Estimates, from a fitted model

# ML-estimated room-temperature thermal conductivity [W/(cm K)]; ML-estimated melting point [K]
YbRhO3 is 0.056 2000
Gd4Hf4FeTeS14 is 0.011 1700
BaC2N2 is 0.028 740
Cs4Al3Se14 [No. 15] is 0.0064 850
Ca0.87Sr0.13F2 is 0.047 1500
Te0.02Se0.98 is 0.012 490
chromium diarsenide is 0.064 1300
SrH4SO6 is 0.010 730